# Learned estimates of DFT results for materials that may not exist

ML-r2SCAN+rVV10 with HSE06 band edges run on InAl2BiSb2 in P21212, missing antimony atom, growth conditions most conducive to defect formation (remark: further charges may be stable) finished: energy of defect formation with the Fermi level at the gap centre = 2.27 eV
ML-r2SCAN+U run on Al2Ge2Ru2O11 in P-1 finished: hole effective mass mp* = 4.0 m_0
ML-r²SCAN run on SnAsTe in C2/m finished: estimated bandgap = 0.00 eV
ML-r2SCAN+rVV10 run on a-Si0.52Al0.3K0.18O1.58 (remark: a learned potential made the glass) finished: modulus of elasticity in tension = 57 GPa
ML-r2SCAN+rVV10 run on ML indium monoselenide supported on ruthenium aluminide (110) finished: ideal work of separation (unrelaxed) = 2.50 J/m²
ML-r²SCAN run on amorphous In84Mg12Al4 oxide (remark: a learned potential made the glass) finished: static dielectric constant = 15.2
ML-r2SCAN with hybrid band edges run on Ga2AsP–Hf0.6Dy0.4O1.8 interface (remark: a learned potential made the glass; this method failed a lab check; 4f levels left out) finished: conduction band offset (Hf0.6Dy0.4O1.8 relative to Ga2AsP) = 1.66 eV
ML-HSE run on CaCuBi2As2 in I4122 finished: estimated bandgap = 0.00 eV